Estimated by a model fitted to DFT

{"compound": "TiAl(101)/CuAlSe₂(103)", "method": "ML-estimated r²SCAN+rVV10", "remark": "this method failed a lab check: work of separation", "ideal work of separation [J m⁻²]": 1.96}
{"compound": "RuO₂(100)/PtSn(101̄1)", "method": "ML-estimated r²SCAN+rVV10", "ideal work of separation [J m⁻²]": 1.55}